Estimates for ideal, clean interfaces

ML-estimated r²SCAN+rVV10 predicts that a ZrB12(110) (Fm-3m)/Ti3InN(110) (Pm-3m) stack has a work of separation of 5.59 J/m².
ML-estimated r²SCAN+rVV10 gives a Sn(101) (I41/amd)/ZrN(100) (Fm-3m) stack a work of separation of 1.39 J/m².
ML-estimated r²SCAN+rVV10 gives a BaNb4O6(001) (P4/mmm)/Ti5Si4(001) (P41212) stack a work of separation of 2.13 J/m².
ML-estimated r²SCAN+rVV10 predicts that P63mc ZnS(0001)B on Pmn21 Cu2HgSiS4(010) has a work of separation of 0.36 J/m².
ML-estimated r²SCAN+rVV10 predicts that R-3m PtTe(0001) on Fd-3m Ti2C(111) has a work of separation of 2.79 J/m².
ML-estimated r²SCAN+rVV10 predicts that a Fe(110) (Im-3m)/CdAs2(100) (I4122) stack (remark: this method failed a lab check: work of separation) has a work of separation of 2.08 J/m².
ML-estimated r²SCAN+rVV10 predicts that a Sr2PdO3(001) (Immm)/RbSmO2(10-11) (R-3m) stack has a work of separation of 0.48 J/m².
ML-estimated r²SCAN+rVV10 gives an YIr2(100) (Fd-3m)/ZrGe2(010) (Cmcm) stack a work of separation of 4.14 J/m².
ML-estimated r²SCAN+rVV10 predicts that an YB2(10-11) (P6/mmm)/CaZn2As2(0001) (P-3m1) stack (remark: this method failed a lab check: work of separation) has a work of separation of 1.59 J/m².
ML-estimated r²SCAN+rVV10 predicts that a CaMgC2O6(10-14) (R-3)/RbTbS2(10-14) (R-3m) stack has a work of separation of 0.44 J/m².
ML-estimated r²SCAN+rVV10 gives a Ti2GaN(0001) (P63/mmc)/Rh2P(111) (Fm-3m) stack a work of separation of 4.55 J/m².
ML-estimated r²SCAN+rVV10 gives a Ta2C(01-11) (P-3m1)/NdPt2(110) (Fd-3m) stack a work of separation of 3.47 J/m².